Estimates, from a fitted model

For each compound: ML-estimated band gap [eV]; ML-estimated Debye temperature [K]; ML-estimated Young's modulus [GPa]
Si0.7C0.3 is 1.34, 854, 270
Rb0.92Cs0.08GdSe2 is 3.06, 206, 54
Ta2La3Cl3O7 is 2.43, 327, 120
HgLa2Li2S5 is 2.48, 258, 66
Bi4Nb3CsO14 is 3.19, 304, 110
HoP2 is 0.81, 358, 140
Na2GeW2O8F2 is 4.03, 329, 79
S3ScSi (space group R-3) is 2.20, 314, 60
Li0.92K0.08NiPO4 is 5.02, 625, 150
Ag4Zn2Sm2Ge2S11 is 2.35, 254, 65
Cd0.04Cs1.96NbTlSe4 (space group Fddd) is 2.14, 116, 19
AgNd2RbSe4 is 1.75, 200, 57
In8S1.94Te13.06 is 1.04, 162, 33
PdS4O4F3 is 2.37, 209, 24
SnRb2TeO6 is 3.11, 451, 170
InMnKP4O13 is 3.98, 441, 80
Lu4Gd2SO8 is 4.64, 377, 180
K0.08Cu0.92AsPbS3 is 1.59, 200, 40
CsBrO2F2 is 4.95, 155, 17
Be0.2Zn0.8O is 3.88, 490, 150
Sr1.2Ba0.8ZnO2Cu2Se2 is 2.14, 262, 90
MgLiAsO4 is 5.76, 567, 140
Bi4SrTe7 is 0.29, 157, 47
GeSi6S8 is 2.45, 272, 38